Machine-learning estimates, not calculations

When ZrRu(100) (Pm3̄m)/ZrSi₂(010) (Cmcm) is calculated with surrogate r2SCAN+rVV10, the work of separation is 5.24 J/m².
We ran surrogate r2SCAN+rVV10 on PdCoO₂(011̄2) (R3̄m)/Ag₃AsS₃(112̄0) (R3c) (remark: this method failed a lab check: work of separation) and found that its work of separation is 1.16 J/m².
We ran surrogate r2SCAN+rVV10 on Rh(111) (Fm3̄m)/NdAlO₃(0001) (R3̄c) (remark: this method failed a lab check: work of separation) and found that its work of separation is 1.36 J/m².
We ran surrogate r2SCAN+rVV10 on Pnma PdSi(101) on Pmmn RuB2(001) and found that its work of separation is 3.2 J/m².
We ran surrogate r2SCAN+rVV10 on PtGe(001) (Pnma)/Ni(110) (Fm3̄m) and found that its work of separation is 3.38 J/m².
When Ru₇B₃(0001) (P6₃mc)/Cs₂SnCl₆(111) (Fm3̄m) is calculated with surrogate r2SCAN+rVV10 (remark: this method failed a lab check: work of separation), the work of separation is 1.42 J/m².
When Ce(111) on AlN(11−20) (wurtzite structure) is calculated with surrogate r2SCAN+rVV10 (remark: this method failed its lab check), the work of separation is 2.28 J/m².
When TaNi₃(001) (Pmmn)/Si(111) (Fd3̄m) is calculated with surrogate r2SCAN+rVV10 (remark: this method failed a lab check: work of separation), the work of separation is 3.84 J/m².
When CuAl(112̄) (C2/m)/Cu₂GeTe₃(010) (Imm2) is calculated with surrogate r2SCAN+rVV10, the work of separation is 1.16 J/m².
We ran surrogate r2SCAN+rVV10 on ScAl₃(110) (Pm3̄m)/Ni₃Se₂(101̄1) (R32) and found that its work of separation is 2.23 J/m².
We ran surrogate r2SCAN+rVV10 on CrN(100) (Fm3̄m)/ThOTe(001) (P4/nmm) and found that its work of separation is 0.61 J/m².
When Cmcm TiSi2(001) on P-3m1 MgAl2C2(10-11) is calculated with surrogate r2SCAN+rVV10 (remark: this method failed a lab check: work of separation), the work of separation is 1.81 J/m².